Properties predicted by machine learning for real and hypothetical materials

Q: What does ML-r2SCAN give for the (120) Hf5Sb4 surface in I4/m, no. 87?
A: The work function φ is 3.96 eV.